| compound | space group | theory | bulk modulus [GPa] |
|---|---|---|---|
| MoPr$_6$O$_{12}$ | R$\bar{3}$ | ML-r2SCAN | 135 |
| Mg$_2$YLa$_4$ | R$\bar{3}$m | ML-r2SCAN | 29.6 |
| CaMgN2 | R-3m | ML-r2SCAN | 116 |
| Ga3Bi2 | R-3c | ML-r2SCAN+rVV10 | 46.1 |
| ScNdGe | Pnma | ML-r2SCAN | 69 |
| Mn$_4$YBaP$_4$ | P4/mmm | ML-r2SCAN | 62 |
| Pd$_9$WHf$_2$ | P4/mmm | ML-r2SCAN | 206 |
| Y3Ni3P2Rh8W2 | P-43m | ML-r2SCAN | 198 |